# Output of a DFT surrogate for real and hypothetical materials

crystal & symmetry & functional & result \\
\hline
BaSrMgTeO₆ & P4/nmm & ML-r²SCAN & energy difference between the first and second conduction bands 1.26 eV \\
Na₂ZrO₃ & Cmcm & ML-r²SCAN + spin-orbit coupling & valence-band spin-splitting coefficient α 0.0000 eV Å \\
PbLaCuSe₃ & Cmcm & ML-r²SCAN shifted to the HSE06 gap & lowest photon energy with direct absorption coefficient α_dir ≥ 10 μm⁻¹ 2.70 eV \\
Ca₃Pt₇Zn₂ & R3̄m & ML-r²SCAN & reflectivity at 550 nm 60.0 % \\